Calculated results with some random noise added

Q: What does approximate HSE06 hybrid DFT give for a defect pair of an interstitial hydrogen atom and indium on the hafnium site in monoclinic HfO2?
A: The (0/+) CTL above the VBM is -0.1 eV.

Q: What does approximate HSE06 hybrid DFT give for a defect pair of an interstitial hydrogen atom and lithium on the gallium site in GaN?
A: The pair binding energy (> 0 is attractive) for (Li_Ga–H_i) (q = -1) from Li_Ga (q = -2) + H_i (q = +1) is 2.3 eV.

Q: What does approximate HSE06 hybrid DFT give for a defect pair of a silicon-site vacancy and chlorine on the carbon site in 4H-SiC [P63mc] (remark: v_Si can rearrange into a lower defect)?
A: The pair binding energy (> 0 is attractive) for (Cl_C–V_Si) (q = 0) from Cl_C (q = +1) + V_Si (q = -1) is 5.7 eV.

Q: What does approximate HSE06 hybrid DFT give for a defect pair of an interstitial lithium atom and aluminum on the silicon site in alpha-quartz SiO2 [P3221]?
A: The pair binding energy (> 0 is attractive) for p-type limit, E_F = E_v is 0.16 eV.